Output of a DFT surrogate for materials that may not exist.

Crystal; Symmetry; Method; Estimated Eg [eV]
Mg4GaTl5Se12; P3m1; ML-DFT-HSE06; 0.13
Lu₁₅YSe₂₄; C2; ML-DFT-HSE06; 2.27
AgCuZnSiSe4; I-4; ML-DFT-HSE06; 1.60
Sb₂Zn; I4/mmm; ML-DFT-HSE06; 0.00
SbMnS; P2₁3; ML-DFT-HSE06; 0.48
NaGaSnTe₂Se₂; I4̄; ML-DD-r2SCANH with spin-orbit coupling; 2.37
ScAl₂MoO₆; Pbcn; ML-DFT-HSE06; 3.57
ZnHfN₂; Pm; ML-DFT-HSE06; 2.92
NbV₂Zn₆N₉; Cmc2₁; ML-DFT-HSE06; 2.78
Zr₂IrPd; P2₁/m; ML-DFT-HSE06; 0.00
Ba₅Mg₂Bi₅; C2/m; ML-DFT-HSE06; 0.00
Y₅SbO₈(VO₃)₄; P2; ML-DFT-HSE06; 4.26
ordered Ag₂Mg₀.₈₇₅Hg₀.₁₂₅GeO₄; I4̄; ML-G0W0 with spin-orbit coupling; 1.97
AlO(OH); R3m; ML-DFT-HSE06; 7.68
Ag8Ru7SbO16; R-3m; ML-DFT-HSE06; 0.08
CuAlGe₂S₆; P6₃/mmc; ML-DFT-HSE06; 1.70